Estimated by a model fitted to DFT

surrogate r2SCAN+rVV10 gives FePt (101) (P4/mmm)/Co2FeSi (110) (Fm-3m) a work of interfacial separation of 4.29 J/m2. surrogate r2SCAN+rVV10 gives the rock salt-type HfN (001)/Rh (001) interface (remark: this method has passed no lab check, and failed one on pairs that react) a work of separation (WoS) of 4.42 J/m2. surrogate r2SCAN+rVV10 predicts that ZrNi3 (10-11) (P63/mmc)/Co (100) (Fm-3m) has a work of interfacial separation of 4.07 J/m2. surrogate r2SCAN+rVV10 gives Pm-3m YZn(100) on Cmcm YGe3(021) a work of interfacial separation of 2.69 J/m2. surrogate r2SCAN+rVV10 predicts that Pbcn W2C(010) on P6/mmm MgB2(0001) has a work of interfacial separation of 5.31 J/m2. surrogate r2SCAN+rVV10 gives NbRh3 (100) (Pm-3m)/Rh (100) (Fm-3m) a work of interfacial separation of 6.63 J/m2. surrogate r2SCAN+rVV10 predicts that Sr (10-11) (P63/mmc)/RbTmO2 (10-11) (R-3m) (remark: this method failed a lab check: work of separation) has a work of interfacial separation of 0.89 J/m2. surrogate r2SCAN+rVV10 predicts that LaGa2 (0001) (P6/mmm)/TiSi2 (010) (Cmcm) has a work of interfacial separation of 3.01 J/m2. surrogate r2SCAN+rVV10 gives SrY2O4 (001) (Pnma)/MgGeN2 (100) (Pna21) a work of interfacial separation of 1.84 J/m2. surrogate r2SCAN+rVV10 gives Mo2C (111) (Pbcn)/TbMg (100) (Pm-3m) a work of interfacial separation of 3.45 J/m2. surrogate r2SCAN+rVV10 gives Os(0001) on YAlO3(100) (orthorhombic perovskite structure) (remark: this method failed a lab check: a work of adhesion's change between two substrates) a work of separation (WoS) of 1.43 J/m2. surrogate r2SCAN+rVV10 predicts that Ta2N (0001) (P-31m)/Os (0001) (P63/mmc) has a work of interfacial separation of 6.47 J/m2. surrogate r2SCAN+rVV10 predicts that the Sr-terminated orthorhombic perovskite-type SrHfO3 (010)/AgMg (110) interface (remark: this method failed a lab check: a work of adhesion's change between two substrates) has a work of separation (WoS) of 0.9 J/m2. surrogate r2SCAN+rVV10 gives TmAu (111) (Pm-3m)/Tb (0001) (P63/mmc) a work of interfacial separation of 2.57 J/m2. surrogate r2SCAN+rVV10 gives TaB2 (10-11) (P6/mmm)/HoHg (111) (Pm-3m) a work of interfacial separation of 2.45 J/m2. surrogate r2SCAN+rVV10 predicts that the matlockite-type BiOCl (001)/CuZn (110) interface (remark: this method failed a lab check: a work of adhesion's change between two substrates) has a work of separation (WoS) of 0.3 J/m2. surrogate r2SCAN+rVV10 gives InSiTe3 (0001) (P-31m)/Tm2O2S (0001) (P-3m1) a work of interfacial separation of 0.3 J/m2. surrogate r2SCAN+rVV10 gives the γ-LiAlO2-type LiAlO2 (100)/Pd (001) interface (remark: this method failed a lab check: a work of adhesion's change between two substrates) a work of separation (WoS) of 0.81 J/m2. surrogate r2SCAN+rVV10 predicts that P4/nmm BaZrN2(001) on P3121 BaZnO2(01-12) has a work of interfacial separation of 0.82 J/m2. surrogate r2SCAN+rVV10 predicts that BaMg2P2 (10-11) (P-3m1)/InGaN2 (110) (Pmc21) [wurtzite (10-10)] has a work of interfacial separation of 1.33 J/m2. surrogate r2SCAN+rVV10 gives Co2B (101) (I4/mcm)/ZnO (0001)A (P63mc) (remark: this method failed a lab check: work of separation) a work of interfacial separation of 2.02 J/m2. surrogate r2SCAN+rVV10 predicts that Sn (101) (I41/amd)/TiS3 (101) (P21/m) (remark: this method failed a lab check: work of separation) has a work of interfacial separation of 0.47 J/m2. surrogate r2SCAN+rVV10 gives the Fe2P-type Pd2Si (11−21)/NiAl (110) interface (remark: this method has passed no lab check, and failed one on pairs that react) a work of separation (WoS) of 3.12 J/m2. surrogate r2SCAN+rVV10 gives the berlinite-type GaPO4 (01−12)/Ce (111) interface (remark: this method failed a lab check: a work of adhesion's change between two substrates) a work of separation (WoS) of 2.27 J/m2. surrogate r2SCAN+rVV10 predicts that the bismite-type Bi2O3 (−101)/Cu (001) interface (remark: this method failed a lab check: a work of adhesion's change between two substrates) has a work of separation (WoS) of 1.07 J/m2. surrogate r2SCAN+rVV10 predicts that I4/mmm TaNi2(001) on P63/mmc LiO(0001) (remark: this method failed a lab check: work of separation) has a work of interfacial separation of 2.3 J/m2. surrogate r2SCAN+rVV10 gives BeO (11-20) (P63mc)/LiC (101) (Immm) a work of interfacial separation of 0.38 J/m2. surrogate r2SCAN+rVV10 predicts that Pt2Si3 (0001) (P63/mmc)/AlN (10-10) (P63mc) (remark: this method failed a lab check: work of separation) has a work of interfacial separation of 2.21 J/m2. surrogate r2SCAN+rVV10 predicts that P-3m1 Ni2In3(01-11) on Fm-3m ThP(100) has a work of interfacial separation of 1.5 J/m2. surrogate r2SCAN+rVV10 gives TiW (110) (Fd-3m) [bcc (110)]/Cs2HgO2 (001) (I4/mmm) (remark: this method failed a lab check: work of separation) a work of interfacial separation of 0.52 J/m2. surrogate r2SCAN+rVV10 predicts that the zircon-type ScPO4 (100)/Y (0001) interface (remark: this method failed a lab check: a work of adhesion's change between two substrates) has a work of separation (WoS) of 1.44 J/m2. surrogate r2SCAN+rVV10 gives R-3m As(0001) on I4/mmm NbGa3(001) a work of interfacial separation of 1.22 J/m2.